# A fitted model's guesses for materials that may not exist (not first-principles results)

crystal	symmetry	system	method	remark	result
La$_6$WO$_{12}$	R$\bar{3}$, No. 148	titanium atom occupying a tungsten lattice site (TiW), growth conditions most conducive to defect formation	ML-r2SCAN with HSE06 band edges	further charges may be stable	energy of defect formation with the Fermi level at the gap centre 0.35 eV
MgCd$_3$Te$_4$	P$\bar{4}$3m, No. 215	nickel atom occupying a magnesium lattice site (NiMg), growth conditions most conducive to defect formation	ML-r2SCAN+rVV10 with HSE06 band edges	further charges may be stable	energy of defect formation with the Fermi level at the gap centre 0.85 eV
sodium tetrathiovanadate	P$\bar{4}$2$_1$c, No. 114	interstitial sodium (Na$_{\mathrm{i}}$), growth conditions most conducive to defect formation	ML-r2SCAN+rVV10 with HSE06 band edges	further charges may be stable	energy of defect formation with the Fermi level at the gap centre 0.23 eV
monoclinic AgAlW2O8	P2/c, #13	Ag_Al, under the most favorable growth conditions for the defect	ML-r2SCAN with HSE06 band edges	further charges may be stable	energy of defect formation with the Fermi level at the gap centre 1.30 eV
KLiBeS2	I-4m2	S vacancy, in the growth that favours it most	ML-r2SCAN+rVV10 with HSE06 band edges	further charges may be stable	energy of defect formation with the Fermi level at the gap centre 1.28 eV
monoclinic Cu₂CdSiTeSe₃	Cm, no. 8	Nd incorporated on the Cu sublattice, at the allowed chemical potentials that minimize its formation energy	ML-r2SCAN with HSE06 band edges	further charges may be stable	energy of defect formation with the Fermi level at the gap centre 2.87 eV
Zn$_3$MnSe$_4$	I$\bar{4}$2m, No. 121	aluminum atom occupying a manganese lattice site (AlMn), growth conditions most conducive to defect formation	ML-r2SCAN with HSE06 band edges	further charges may be stable	energy of defect formation with the Fermi level at the gap centre -0.13 eV
inverse spinel dizinc stannate	P4$_1$22, No. 91	fluorine atom occupying an oxygen lattice site (FO), growth conditions most conducive to defect formation	ML-r2SCAN with HSE06 band edges	further charges may be stable	energy of defect formation with the Fermi level at the gap centre -0.87 eV
Cu3TaTe4	P-43m	Ag on Ta's site, in the growth that favours it most	ML-r2SCAN+rVV10 with HSE06 band edges	further charges may be stable	energy of defect formation with the Fermi level at the gap centre 1.28 eV
AgCuZnSnTe4	I-4	Mg on Cu's site, in the growth that favours it most	ML-r2SCAN+rVV10 with HSE06 band edges	further charges may be stable	energy of defect formation with the Fermi level at the gap centre 0.49 eV
Bi$_3$O$_2$S$_3$	I4/mmm, No. 139	fluorine atom occupying an oxygen lattice site (FO), growth conditions most conducive to defect formation	ML-r2SCAN+rVV10 with HSE06 band edges	further charges may be stable	energy of defect formation with the Fermi level at the gap centre 0.04 eV
Ca$_5$Ge$_3$O$_{11}$	P$\bar{1}$, No. 2	calcium on the germanium site (CaGe), growth conditions most conducive to defect formation	ML-r2SCAN with HSE06 band edges	further charges may be stable	energy of defect formation with the Fermi level at the gap centre 2.88 eV
CuInGeSe$_4$	I$\bar{4}$, No. 82	nitrogen atom occupying a germanium lattice site (NGe), growth conditions most conducive to defect formation	ML-r2SCAN+rVV10 with HSE06 band edges	further charges may be stable	energy of defect formation with the Fermi level at the gap centre 3.48 eV
mercury(II) sulfide	F$\bar{4}$3m, No. 216	sodium atom occupying a mercury lattice site (NaHg), growth conditions most conducive to defect formation	ML-r2SCAN+rVV10 with HSE06 band edges	further charges may be stable	energy of defect formation with the Fermi level at the gap centre 0.80 eV
Zn$_2$TeSe	P$\bar{4}$m2, No. 115	aluminum atom occupying a zinc lattice site (AlZn), growth conditions most conducive to defect formation	ML-r2SCAN+rVV10 with HSE06 band edges	further charges may be stable	energy of defect formation with the Fermi level at the gap centre 0.08 eV
Ca8Zr7Be8N20	P4/nmm	interstitial N, in the growth that favours it most	ML-r2SCAN with HSE06 band edges	further charges may be stable	energy of defect formation with the Fermi level at the gap centre 2.18 eV
discandium trisulfide	C2/m, No. 12	aluminum atom occupying a scandium lattice site (AlSc), growth conditions most conducive to defect formation	ML-r2SCAN with HSE06 band edges	further charges may be stable	energy of defect formation with the Fermi level at the gap centre 0.39 eV
Ca$_5$Zn$_3$NClF$_{12}$	Cmmm, No. 65	interstitial calcium (Ca$_{\mathrm{i}}$), growth conditions most conducive to defect formation	ML-r2SCAN with HSE06 band edges	further charges may be stable	energy of defect formation with the Fermi level at the gap centre 2.82 eV
Ba3SrTe3Pd2S3	P21/c	O on Te's site, in the growth that favours it most	ML-r2SCAN+rVV10 with HSE06 band edges	further charges may be stable	energy of defect formation with the Fermi level at the gap centre 2.13 eV
BaAu$_2$SnS$_4$	C222$_1$, No. 20	fluorine atom occupying a sulfur lattice site (FS), growth conditions most conducive to defect formation	ML-r2SCAN+rVV10 with HSE06 band edges	further charges may be stable	energy of defect formation with the Fermi level at the gap centre 1.86 eV
Au2SnMoS6	Pm	Au vacancy, in the growth that favours it most	ML-r2SCAN with HSE06 band edges	further charges may be stable	energy of defect formation with the Fermi level at the gap centre 0.58 eV
lanthanum monosilicate	P2$_1$/c, No. 14	hydrogen in an interstitial position (H$_{\mathrm{i}}$)	an ML model of the study of a defect (r2SCAN, against HSE06's band edges)	further charges may be stable	defect formation energy at mid-gap under the most favorable growth conditions 1.06 eV
BS2	P21/c	Cl on S's site, in the growth that favours it most	ML-r2SCAN+rVV10 with HSE06 band edges	further charges may be stable	energy of defect formation with the Fermi level at the gap centre 1.93 eV
Cu$_2$ZnSnSeS$_3$	P1, No. 1	fluorine atom occupying a selenium lattice site (FSe), growth conditions most conducive to defect formation	ML-r2SCAN with HSE06 band edges	further charges may be stable	energy of defect formation with the Fermi level at the gap centre 1.21 eV